Neural-network predictions

When Na₂TeCl₆ [P2₁/c] is calculated with ML-r²SCAN+rVV10 and r²SCAN, the mean longitudinal polar phonon is 30.4 meV.
We ran ML-r²SCAN+rVV10 and r²SCAN on La₃AgSnS₇ [P6₃] and found that its mean longitudinal polar phonon is 31.2 meV.
We ran ML-r²SCAN on AgYS2 [R-3m] and found that its mean longitudinal polar phonon is 32.9 meV.
When Li7Tm7P4S24 [P1] is calculated with ML-r²SCAN, the mean longitudinal polar phonon is 32.5 meV.
We ran ML-r²SCAN on Ba₂Zr₂Al₂C₂O₁₃ [Cmc2₁] and found that its mean longitudinal polar phonon is 56.3 meV.
When KRbSr₂C₃O₉ [I2₁3] is calculated with ML-r²SCAN, the mean longitudinal polar phonon is 37.6 meV.
When ordered K₀.₂₅Li₀.₇₅InTe₂ [P4̄] is calculated with ML-r²SCAN+rVV10 and r²SCAN, the mean longitudinal polar phonon is 20.1 meV.
When Ca2ZnHfS5 [Cmc21] is calculated with ML-r²SCAN, the mean longitudinal polar phonon is 32.0 meV.
We ran ML-r²SCAN on Tl₂GeO₃ [Cmc2₁] and found that its mean longitudinal polar phonon is 30.4 meV.
We ran ML-r²SCAN on Y₂Hf₂Te₇ [Fd3̄m] and found that its mean longitudinal polar phonon is 19.5 meV.
We ran ML-r²SCAN on Sr₂YAg₅S₆ [C2/m] and found that its mean longitudinal polar phonon is 28.3 meV.
When Sn₃GeTeS₁₀ [P1̄] is calculated with ML-r²SCAN, the mean longitudinal polar phonon is 24.6 meV.